Values estimated by a neural network for real and hypothetical materials (not first-principles results):

compound & space group & method & linear birefringence \\
\hline
BaSeO₂ & P4₂/n & ML-HSE06 & 0.09 \\
Na₄Li₃Be₈Tl₉F₃₂ & R3 & ML-r²SCAN & 0.01 \\
TbAgTeSe & P2₁ & ML-HSE06 & 0.14 \\
Lu₃C₆O₁₇F₁₁ & R3̄m & ML-HSE06 & 0.07 \\
CaAc₂ZrO₆ & R3̄ & ML-r²SCAN & 0.07 \\
MgZnSi2P4 & Pc & ML-HSE06 & 0.04 \\
YZrF₇ & P2₁ & ML-r²SCAN & 0.01 \\
Gd2TmMg3Zn6N9 & P63/mmc & ML-r²SCAN & 0.07 \\
CsC₂N₇O₆ & P1̄ & ML-r²SCAN & 0.10 \\
SrCaZr2O6 & Imm2 & ML-HSE06 & 0.01 \\
CuGaTeS & Cc & ML-HSEsol, of the electrons alone, at long wavelengths & 0.06 \\
Ba₂LaRuO₆ & R3̄ & ML-HSE06 & 0.01 \\
BaY₆Ti₃B₆O₂₄F₂ & P3m1 & ML-r²SCAN & 0.06 \\
LiFe3B4O10 & P21 & ML-HSE06 & 0.15 \\
GaInTe₃ & Cmc2₁ & ML-r2SCAN and r2SCAN+rVV10 & 0.45 \\
Sr₆HoSc(AlO₃)₆ & C2 & ML-r²SCAN & 0.01 \\